Properties predicted by machine learning for known or invented materials

formula & theory & remark & Ec − EF at the interface [eV] \\
\hline
BeCu/InP(001) & ML-r2SCAN with HSE06 band edges & this method failed a lab check & 0.3 \\
MoNi4/GaN(0001) & ML-r2SCAN with HSE06 band edges & this method failed a lab check & 1.2 \\
Ta5Si3 on diamond(001) & ML-r2SCAN with HSE06 band edges & this method failed a lab check & 4.2 \\
NbIr3/AlAs(001) & ML-r2SCAN with HSE06 band edges & this method failed a lab check & 0.9 \\
LaIr5/GaAs(001) & ML-r2SCAN with HSE06 band edges & this method failed a lab check & 0.5 \\
FeZn13 on 3C-SiC(001) & ML-r2SCAN with HSE06 band edges & this method failed a lab check & 0.4 \\
BeCu/AlP(001) & ML-r2SCAN with HSE06 band edges & this method failed a lab check & 0.7 \\
Nb2AlC on AlGaN2(000-1) & ML-r2SCAN with HSE06 band edges & this method failed a lab check & 1.9 \\
ErSb/3C-SiC(001) & ML-r2SCAN with HSE06 band edges & this method failed a lab check; 4f levels left out & 0.5 \\
Ti3AlC2/CdZnTe2(001) & ML-r2SCAN with HSE06 band edges & this method failed a lab check & 0.6 \\
LaOs2/3C-SiC(110) & ML-r2SCAN with HSE06 band edges & this method failed a lab check & 0.5 \\
PdAs2 on InP(001) & ML-r2SCAN with HSE06 band edges & this method failed a lab check & 0.6 \\
V2Ga5/AlN(10-10) & ML-r2SCAN with HSE06 band edges & this method failed a lab check & 2.5 \\
PdGa on α-Ga2O3(0001) & ML-r2SCAN with HSE06 band edges & this method failed a lab check & 1.3 \\
ScGa2 on α-Ga2O3(0001) & ML-r2SCAN with HSE06 band edges & this method failed a lab check & 0.1 \\
Pd5B2/Si(001), with interfacial In & ML-r2SCAN with HSE06 band edges & this method failed a lab check & 0.6 \\
AuCu/Si(111), with interfacial Pd & ML-r2SCAN with HSE06 band edges & this method failed a lab check & 0.7 \\
HfC on AlN(0001) & ML-r2SCAN with HSE06 band edges & this method failed a lab check & 3.2 \\
NiAs/F-terminated diamond(001) & ML-r2SCAN with HSE06 band edges & this method failed a lab check & 1.7 \\
PtGa2 on InAs(001) & ML-r2SCAN with HSE06 band edges & this method failed a lab check & -0.3 \\
CuSe2/β-Ga2O3(010) & ML-r2SCAN with HSE06 band edges & this method failed a lab check & 1.2 \\
V3Rh/4H-SiC(000-1) & ML-r2SCAN with HSE06 band edges & this method failed a lab check & 1.4 \\
YB2 on Si(111) & ML-r2SCAN with HSE06 band edges & this method failed a lab check & 0.4 \\
Pd3Sn on AlGaN2(0001) & ML-r2SCAN with HSE06 band edges & this method failed a lab check & 1.9 \\
Ti2Pd/Si(110) & ML-r2SCAN with HSE06 band edges & this method failed a lab check & 0.3 \\
Hf2Ni/Si(110), with interfacial Se & ML-r2SCAN with HSE06 band edges & this method failed a lab check & 0.3 \\
Sc5Sn3/In2AsP(001) & ML-r2SCAN with HSE06 band edges & this method failed a lab check & -0.2 \\
Ti4P3/InGaAs2(001) & ML-r2SCAN with HSE06 band edges & this method failed a lab check & 0.0 \\
TaIr3/β-Ga2O3(001) & ML-r2SCAN with HSE06 band edges & this method failed a lab check & 0.5 \\
Ni2Ga3/BAs(001) & ML-r2SCAN with HSE06 band edges & this method failed a lab check & 1.4 \\
Sc5Si3 on c-BN(001) & ML-r2SCAN with HSE06 band edges & this method failed a lab check & 3.2 \\
Ni2Ga3 on CdTe(001) & ML-r2SCAN with HSE06 band edges & this method failed a lab check & 0.4 \\